Machine-learning estimates for materials that may not exist.

Calculations on the junction between In0.5Al0.0625Ga0.4375As0.75P0.25 and Cd0.6875Mg0.3125Se0.9375Te0.0625 on Zn0.25Cd0.75Se(001) with ML-HSE06+SOC (remark: this method failed a lab check) yield a ΔEv (In0.5Al0.0625Ga0.4375As0.75P0.25 relative to Cd0.6875Mg0.3125Se0.9375Te0.0625) of 0.86 eV. Calculations on LiHgGaF6 in P312 with ML-r²SCAN yield an estimated electronic band gap of 3.26 eV. With ML-r2SCAN+rVV10 with HSE06 band edges, we obtain for the Ga(010)/K2NiF4-type Sr2TiO4(001) interface an n-type Schottky barrier height of 0.33 eV. Calculations on crystalline Sn3Hf on amorphous Al2O3 with 4.5 O/nm² between them with ML-r²SCAN (remark: a learned potential made the glass) yield a work of separation with slabs frozen at the interface geometry of 2.49 J m-2. Calculations on an isolated Co solute atom in Hf in P63/mmc with ML-r²SCAN yield an enthalpy of dissolution of the solute from its elemental form of 1.07 eV. Calculations on a-Fe37B63 with ML-r²SCAN (remark: a learned potential made the glass) yield a mass density of 6.12 g/cc. With ML-r²SCAN, we obtain for Cu2BaS3 in C2/c an ε(0) of 16.8. Calculations on the Ag(001)/monazite-type LaPO4(010) interface with ML-r2SCAN+rVV10 with HSE06 band edges yield an n-type Schottky barrier height of 3.41 eV. With ML-r2SCAN+rVV10 with HSE06 band edges, we obtain for Al on Sn's site in SnTe in Pnma (in the growth that favours it most) (remark: further charges may be stable) a defect formation energy at mid-gap of 1.20 eV. Calculations on the (101) surface of Y3Cu2Ag4 in C2/m with ML-r²SCAN yield a surface energy γ of 1.07 J m-2. Calculations on the junction between β-In0.5Ga1.5O3 and β-AlGaO3 on β-Al0.5Ga1.5O3(010) with an ML model of a dielectric-dependent hybrid+SOC (remark: this method failed a lab check) yield a ΔEc (β-AlGaO3 relative to β-In0.5Ga1.5O3) of 1.68 eV. Calculations on RuAl(110) on W-ended W2B(001) (CuAl2 structure) with ML-r2SCAN+rVV10 (remark: this method failed a lab check) yield an ideal work of separation (W_sep) of 5.39 J m-2. With ML-HSE06+SOC, we obtain for the junction between Al0.1875Ga0.8125As and GaAs0.125P0.625Sb0.25 on GaAs(001) (remark: this method failed a lab check) a ΔEc (GaAs0.125P0.625Sb0.25 relative to Al0.1875Ga0.8125As) of 0.20 eV. With ML-r2SCAN with hybrid band edges, we obtain for a Ge channel with an a-Si0.5Zr0.5O1.71N0.19 dielectric (remark: a learned potential made the glass; this method failed a lab check) a conduction band offset (CBO, Si0.5Zr0.5O1.71N0.19 relative to Ge) of 2.72 eV. With ML-HSE06, we obtain for Zn3YAlSe6 in R3 an optical dielectric constant of 5.85. Calculations on GeScTe2 in R-3m with ML-r2SCAN+rVV10 yield a formation energy per atom of -0.72 eV/atom. Calculations on a film of hexagonal Zr2N2S(0001) on monoclinic Ga4GeO8(20-1) with ML-r2SCAN+rVV10 (remark: this method failed a lab check) yield a separation work of 0.74 J m-2. With ML-r2SCAN+rVV10, we obtain for Mn4In2SiSe7S2 in P-1 a mh* of 2.25 m₀. Calculations on a neutral Se vacancy in Sc2SeO6 in P42/mnm (Se-rich growth conditions) with ML-r²SCAN yield a formation energy E_f of 9.22 eV. Calculations on the (10-10) surface of Mn3Zn28Pd4Au21 in P-3 with an ML model of the study of adsorption in HSE06 (starting from r2SCAN's structures) yield a CO adsorption energy (HSE06) of -0.62 eV. With ML-HSE06, we obtain for Sn vacancy in Mg2SnSiP4 in I-4 (remark: further charges may be stable) a (+/0) thermodynamic transition level above the valence band edge of 1.13 eV. With ML-r2SCAN+rVV10 with HSE06 band edges, we obtain for monoclinic Pb2O3(100) on top of orthorhombic MgB7(010) a ΔEv (Pb2O3 relative to MgB7) of -0.97 eV. With ML-r²SCAN, we obtain for Fe4Mo2HCN in C2/m a formation energy per atom of -0.03 eV/atom. With ML-HSE06, we obtain for a neutral O vacancy in HfPtO4 in I41/a (O-rich growth conditions) a formation energy E_f of 2.63 eV.